Estimated by a model fitted to DFT

[estimated DFT (r2SCAN)] MgO (Fm-3m), Cl migration by the vacancy mechanism, rock-salt, on O's site, paired with a vacancy of O, charge +1: migration barrier = 4.78 eV
[ML-estimated hybrid DFT (HSE06)] InGaZnO4 (P2/m), potassium-for-zinc substitution adjacent to a lutetium-for-indium substitution, compositionally ordered alloy (remark: shallow levels aren't counted): charge-state transition level (1+/0) referenced to the VBM = 0.61 eV
[ML-predicted hybrid DFT (HSE06)] 4H-SiC, magnesium replacing silicon complexed with interstitial copper (Mg_Si–Cu_i) (remark: shallow levels aren't counted): charge-state transition level (0/1−) under the CBM = 2.37 eV
[ML-DFT (r2SCAN)] GaP (F-43m), Ge migration by the interstitial mechanism, zinc-blende, charge 0: migration barrier = 0.78 eV
[surrogate hybrid DFT (HSE06)] zinc-blende GaAs (F-43m), K on Ga's site next to interstitial Mn: binding energy of the complex (neutral pair from neutral constituents, positive means attraction) = 1.76 eV
[ML-predicted hybrid DFT (HSE06)] molybdenite (MoS2) (P6_3/mmc, No. 194), boron replacing molybdenum complexed with titanium replacing molybdenum (BMo–TiMo): binding energy of the complex (EF at the VBM, positive means attraction) = 0.56 eV
[surrogate hybrid DFT (HSE06)] monoclinic HfO2 (P2_1/c, No. 14), nitrogen replacing oxygen complexed with nitrogen replacing oxygen (NO–NO) (remark: shallow levels aren't counted): charge-state transition level (2+/1+) referenced to the VBM = 2.41 eV
[estimated hybrid DFT (HSE06)] Ge, substitutional silicon dopant complexed with interstitial iron (Si_Ge–Fe_i) (remark: shallow levels aren't counted): charge-state transition level (1+/0) under the CBM = 0.29 eV
[ML-hybrid DFT (HSE06)] β-Si3N4, gallium replacing nitrogen complexed with lutetium replacing silicon (GaN–LuSi): binding energy of the complex (EF at midgap, positive means attraction) = 0.39 eV
[ML-predicted hybrid DFT (HSE06)] bixbyite In2O3, sodium replacing indium complexed with a missing indium atom (NaIn–VIn) (remark: shallow levels aren't counted): charge-state transition level (0/1−) referenced to the VBM = 1.39 eV
[surrogate hybrid DFT (HSE06)] rutile SnO2 (P42/mnm), C on O's site next to Ca on Sn's site: binding energy of the complex (neutral pair from neutral constituents, positive means attraction) = 5.76 eV
[estimated hybrid DFT (HSE06)] 2H-WS2 (P63/mmc), K on W's site next to interstitial vanadium (V, which isn't a vacancy) (remark: shallow levels aren't counted): charge-state transition level (1+/0) under the CBM = 1.32 eV